At the ML-r²SCAN level, the Zn(111) surface (Fm-3m) shows an O adsorption energy (r2SCAN) of 0.58 eV.
At the ML-r²SCAN level, the W₂O₅(10-14) surface (R-3) shows a Cl adsorption energy (r2SCAN) of -1.53 eV.